Every entry in this file is a machine-learned estimate of what the listed functional would return, not a calculated or measured result. Some random noise has been added.

If you need the binding energy (positive if they attract) (between neutral defects) for the Cr_Zr-Nb_i associate in zircon-type ZrSiO4, ML-predicted hybrid DFT (HSE06) gives 7.2 eV.
For an adsorbed Pt atom adjacent to a single O atom replacing Se in ML WSe<sub>2</sub>, the ML-predicted hybrid DFT (HSE06) pair binding strength (energy by which the neutral pair lies below its separate neutral constituents) is 0.2 eV.
Based on ML-predicted DFT (r2SCAN), the minimum segregation energy (interface minus semiconductor interior, at the most favourable site) for P occupying one Si site at the Rh<sub>2</sub>Si/Si(110) interface (remark: an idealized interface) is estimated at -0.9 eV.
At the ML-predicted hybrid DFT (HSE06) level, the interstitial trapping energy for one S atom in an interstitial position bound to a cluster of one Al substituted next to a vacancy in Si-I (remark: all defects neutral) is 5.2 eV.
Based on ML-predicted DFT (r2SCAN), the relaxed adhesion energy (work per area to split the interface, minimized over which surface keeps the impurity) for the Ru(0001)/B-terminated HfB<sub>2</sub>(0001) interface with 11.8 B atoms per square nanometre (remark: not checked against measurements) is estimated at 3.02 J/m2.
Within ML-predicted hybrid DFT (HSE06), the pair binding energy (positive if bound) for neutral pair from neutral constituents for the complex formed by a Co interstitial and a substitutional S atom in diamond-cubic germanium (No. 227) comes to about 1.26 eV.
We report the ML-predicted DFT (r2SCAN) interface segregation energy (lowest-energy interface site minus semiconductor bulk site) for one Sn atom in place of a host Si atom placed at the PdGe-on-Si(111) interface (remark: an idealized interface) as -0.9 eV.
For the trapping energy (energy released when the neutral cluster binds one more neutral interstitial) of one O atom in an interstitial position attached to the vacancy-centred Sb4V cluster in diamond-cubic germanium (Fd3̄m, no. 227), ML-predicted hybrid DFT (HSE06) yields about 0.70 eV.
Using ML-predicted hybrid DFT (HSE06), we find that the binding energy Eb (positive = bound) for neutral pair from neutral constituents for H_i-Be_Ge in zincblende SiGe (an ordered alloy) is 1.7 eV.
Modelling C-terminated WC(0001) coated with Ag(111), with 5.9e14 B atoms per square centimetre at the boundary (remark: this method has passed no lab check, and failed one on pairs that react) with ML-predicted r2SCAN+rVV10, one finds that the interfacial work of separation is 1.5 J/m2.
Turning to interstitial Ta trapped by a complex of one vacancy and three Be on adjoining lattice sites in diamond cubic Si (Fd-3m) (remark: all defects neutral), the ML-predicted hybrid DFT (HSE06) binding energy of the added interstitial amounts to about 2.6 eV.
Method: ML-predicted DFT (r2SCAN); property: segregation energy (negative when the best interface site is more stable than a site inside the semiconductor); structure: one C atom in an interstitial position at the interface of Tl (hcp) on Ge(111) (remark: an idealized interface); value: -1.2 eV.
